Learned estimates of DFT results for possibly hypothetical materials

Q: What does ML-HSE06 + SOC give for the interface of Ge0.59375Si0.40625 with Si0.65625Ge0.21875Sn0.125 (substrate: Si(001)) (remark: this method failed a lab check)?
A: The Ec(Si0.65625Ge0.21875Sn0.125) - Ec(Si0.40625Ge0.59375) is -0.17 eV.

Task: estimate the ML-HSE06 result for Cs4Gd2YLuO8 (P21/c, No. 14).
Answer: estimated band gap Eg 4.09 eV

Task: estimate the ML-r2SCAN+rVV10 with HSE06 band edges result for Pnnm RuSb2(010) on C2/m AlNbO4(20-1).
Answer: Ev(RuSb2) - Ev(AlNbO4) 1.81 eV

Q: What does ML-HSE06 + SOC give for the interface of GaSb0.5As0.5 with In0.3125Al0.25Ga0.4375As (substrate: GaAs(001)) (remark: this method failed a lab check)?
A: The Ec(In0.3125Al0.25Ga0.4375As) - Ec(GaAs0.5Sb0.5) is -0.21 eV.

Task: estimate the ML model of a learned potential result for Si0.82Sr0.14Mg0.04O1.82 glass.
Answer: density (d) 2.56 g/cc

Q: What does ML-r2SCAN+rVV10 give for cubic CdTe (111)B covered by cubic Pd16S7 (110) (remark: this method failed a lab check)?
A: The ideal work of separation (W_sep) is 1.59 J/m^2.

Task: estimate the ML-r2SCAN result for lead actinium oxide (PbAc2O4) (P-3m1, No. 164) (300 K).
Answer: monoisotopic lattice thermal conductivity 3.6 W m-1 K-1

Q: What does ML-r2SCAN with HSE06 band edges give for BePd on diamond(111) (remark: this method failed a lab check)?
A: The n-type Schottky barrier is 4.38 eV.

Task: estimate the ML-r2SCAN+rVV10 result for Fr4Hg2SnGeTe8 (P-1, No. 2).
Answer: κL (avg., isotopically pure, 300 K, r2SCAN-BTE) 0.240 W m-1 K-1

Q: What does ML-r2SCAN+rVV10 give for CaBi2S4 in bilayer form (remark: this method failed a lab check)?
A: The work of adhesion (Wad) is 0.289 J/m^2.

Q: What does ML-r2SCAN give for a (3 3 1)-oriented surface of WZn intermetallic (Fd-3m, No. 227)?
A: The workfunction is 4.49 eV.

Task: estimate the ML-r2SCAN result for Hf0.73Sr0.17Lu0.1O1.78 glass (remark: a learned potential made the glass).
Answer: static relative permittivity 17.0